Predictions of a model fitted to DFT for known or invented materials (not simulated directly):

Calculations on F_S in boron disulfide (space group P2₁/c, monoclinic) with ML-DD-RSH-CAM (remark: further charges may be stable) yield a (+1/0) charge transition level above the VBM of 1.23 eV.
With ML-r2SCAN with HSE06 band edges, we obtain for V_S in BrLa₃S₄ (space group Cmcm, orthorhombic) (remark: further charges may be stable) a (+1/0) charge transition level above the VBM of 2.60 eV.
With ML-hybrid DFT (HSE06), we obtain for S_O in strontium orthogermanate (space group Fddd, orthorhombic) (remark: further charges may be stable) a (+1/0) charge transition level above the VBM of 1.30 eV.
With ML-r2SCAN with HSE06 band edges, we obtain for N_O in aluminum phosphate (space group Cmcm, orthorhombic) (remark: further charges may be stable) a (+1/0) charge transition level above the VBM of 0.90 eV.
Calculations on Sr on Ag's site in AgSnO(AsO4) (space group C2/c) with ML-hybrid DFT (HSE06) (remark: further charges may be stable) yield a (+1/0) charge transition level above the VBM of 2.31 eV.
With ML-hybrid DFT (HSE06), we obtain for Br on O's site in CaSnO3 (space group Pnma) (remark: further charges may be stable) a (+1/0) charge transition level above the VBM of 4.19 eV.
Calculations on La_Hg in Hg₂As₂O₇·2H₂O (space group P-1, triclinic) with ML-r2SCAN with HSE06 band edges (remark: further charges may be stable) yield a (+1/0) charge transition level above the VBM of 3.06 eV.
With ML-r2SCAN with HSE06 band edges, we obtain for Oᵢ in calcium pyrotantalate (space group C2/m, monoclinic) (remark: further charges may be stable) a (+1/0) charge transition level above the VBM of 0.99 eV.
With ML-hybrid DFT (HSE06), we obtain for F on O's site in ZrOS (space group P213) (remark: further charges may be stable) a (+1/0) charge transition level above the VBM of 3.45 eV.
With ML-r2SCAN+rVV10 with HSE06 band edges, we obtain for Pᵢ in CuP₂YZn (space group P3m1, trigonal) (remark: further charges may be stable) a (+1/0) charge transition level above the VBM of 0.15 eV.
With ML-DD-RSH-CAM, we obtain for Ru_In in InIrMgZr (space group F-43m, cubic) (remark: further charges may be stable) a (+1/0) charge transition level above the VBM of 0.34 eV.
With ML-r2SCAN with HSE06 band edges, we obtain for Zn_Ga in AlGaO₃ (space group Pna2₁, orthorhombic) (remark: further charges may be stable) a (+1/0) charge transition level above the VBM of 0.72 eV.
With ML-hybrid DFT (HSE06), we obtain for V_Tc in O₆TcTeZn (space group Cc, monoclinic) (remark: further charges may be stable) a (+1/0) charge transition level above the VBM of 0.78 eV.
With ML-r2SCAN with HSE06 band edges, we obtain for Se_As in AsBiCa₂O₆ (space group Cmc2₁, orthorhombic) (remark: further charges may be stable) a (+1/0) charge transition level above the VBM of 2.65 eV.
With ML-hybrid DFT (HSE06), we obtain for S vacancy in KAl3Ag2S6 (space group P-1) (remark: further charges may be stable) a (+1/0) charge transition level above the VBM of 1.16 eV.
Calculations on V_Cl in AgBi₂ClS₃ (space group P2₁/m, monoclinic) with ML-DD-RSH-CAM (remark: further charges may be stable) yield a (+1/0) charge transition level above the VBM of 1.58 eV.
Calculations on Hᵢ in lanthanum vanadate (space group P2₁/c, monoclinic) with ML-hybrid DFT (HSE06) (remark: further charges may be stable) yield a (+1/0) charge transition level above the VBM of 3.42 eV.
With ML-r2SCAN+rVV10 with HSE06 band edges, we obtain for F_Se in KRbSe (space group Pnma, orthorhombic) (remark: further charges may be stable) a (+1/0) charge transition level above the VBM of 2.44 eV.
With ML-hybrid DFT (HSE06), we obtain for S_Cd in ordered CdSe₀.₂₅S₀.₇₅ (space group R3m, rhombohedral) (remark: further charges may be stable) a (+1/0) charge transition level above the VBM of 0.36 eV.
With ML-hybrid DFT (HSE06), we obtain for N_O in dicalcium silicate (space group I4/mmm, tetragonal) (remark: further charges may be stable) a (+1/0) charge transition level above the VBM of 1.11 eV.
With ML-hybrid DFT (HSE06), we obtain for interstitial H in BaGeS3 (space group Pnma) (remark: further charges may be stable) a (+1/0) charge transition level above the VBM of 1.97 eV.
Calculations on Nb_Zr in zirconia (space group P2₁/c, monoclinic) with ML-DFT (r2SCAN) (remark: further charges may be stable) yield a (+1/0) charge transition level above the VBM of 3.68 eV.
Calculations on S on Rb's site in RbLiU2S5 (space group I4/mcm) with ML-hybrid DFT (HSE06) (remark: further charges may be stable) yield a (+1/0) charge transition level above the VBM of 0.56 eV.
Calculations on C_O in K₆O₇Si₂ (space group P2₁/c, monoclinic) with ML-r2SCAN with HSE06 band edges (remark: further charges may be stable) yield a (+1/0) charge transition level above the VBM of 1.69 eV.
Calculations on S_F in strontium fluoride (space group Fm-3m, cubic) with ML-r2SCAN with HSE06 band edges (remark: further charges may be stable) yield a (+1/0) charge transition level above the VBM of 3.63 eV.
With ML-r2SCAN+rVV10 with HSE06 band edges, we obtain for Pd on Mg's site in Sr2MgAs2 (space group Cmc21) (remark: further charges may be stable) a (+1/0) charge transition level above the VBM of 0.23 eV.
With ML-hybrid DFT (HSE06), we obtain for Cl_O in BiO₃Y₃ (space group C2/m, monoclinic) (remark: further charges may be stable) a (+1/0) charge transition level above the VBM of 0.21 eV.
With ML-PBE0, we obtain for I_O in zirconium silicate (space group I4₁/amd, tetragonal) (remark: further charges may be stable) a (+1/0) charge transition level above the VBM of 5.48 eV.
Calculations on N_O in LaO₉Sb₃ (space group Cmcm, orthorhombic) with ML-r2SCAN with HSE06 band edges (remark: further charges may be stable) yield a (+1/0) charge transition level above the VBM of 0.41 eV.
Calculations on Re_Ta in Pd₃Se₈Ta₂ (space group Pbam, orthorhombic) with ML-r2SCAN with HSE06 band edges (remark: further charges may be stable) yield a (+1/0) charge transition level above the VBM of 0.86 eV.
With ML-r2SCAN with HSE06 band edges, we obtain for I_O in AuHfInO₅ (space group P2₁/c, monoclinic) (remark: further charges may be stable) a (+1/0) charge transition level above the VBM of 2.38 eV.
With ML-r2SCAN with HSE06 band edges, we obtain for Srᵢ in O₄Sr₂Zr (space group Pbam, orthorhombic) (remark: further charges may be stable) a (+1/0) charge transition level above the VBM of 4.88 eV.